Rough figures, taken from calculations and perturbed at random.

Approximate dielectric-dependent hybrid with spin–orbit coupling | BaHf₀.₇₅Ge₀.₂₅O₃/BaSnO₃ on NdScO₃(001) | valence-band edge of BaHf₀.₇₅Ge₀.₂₅O₃ above that of BaSnO₃ | about 0.2 eV
The short answer is that the approximate HSE06 with spin–orbit coupling valence-band edge of In₀.₂₅Ga₀.₇₅As above that of AlAs₀.₃₇₅P₀.₆₂₅ for InGaAs (In fraction 0.25)/AlAsP (P fraction 0.625) on GaAs(110) is about 0.9 eV.
Evaluating the valence-band edge of Si₀.₄₆₈₇₅Ge₀.₅₃₁₂₅ above that of Si for SiGe (Ge fraction 0.53125)/Si on Si₀.₅Ge₀.₅(001) with approximate HSE06 with spin–orbit coupling gives 0.25 eV.
In this work, the valence-band edge of SrZrO₃ above that of Ba₀.₅Ca₀.₅Hf₀.₂₅Sn₀.₇₅O₃ for SrZrO₃/Ba₀.₅Ca₀.₅Hf₀.₂₅Sn₀.₇₅O₃ on Ba₀.₅Ca₀.₅Hf₀.₂₅Sn₀.₇₅O₃(001) at the approximate dielectric-dependent hybrid with spin–orbit coupling level is about 0.25 eV.
In this work, the valence-band edge of Al₀.₃₇₅Ga₀.₆₂₅N above that of Al₀.₇₅Ga₀.₂₅N for Al0.375Ga0.625N/Al0.75Ga0.25N on Al0.5625Ga0.4375N(0001) (remark: this method failed a lab check: barrier for holes) at the approximate HSE06 with spin–orbit coupling level is 0.5 eV.
Within the approximate HSE06 with spin–orbit coupling approximation, the valence-band edge of Cd₀.₄₃₇₅Mg₀.₅₆₂₅S₀.₂₅Se₀.₇₅ above that of In₀.₅₆₂₅Al₀.₄₃₇₅As for Cd0.4375Mg0.5625S0.25Se0.75/In0.5625Al0.4375As on InP(110) takes the value about -1.43 eV.
The table lists the approximate HSE06 with spin–orbit coupling valence-band edge of Al₀.₃₇₅Ga₀.₆₂₅As above that of In₀.₁₈₇₅Al₀.₁₈₇₅Ga₀.₆₂₅As for Al0.375Ga0.625As/In0.1875Al0.1875Ga0.625As on GaAs(001) as about -0.2 eV.
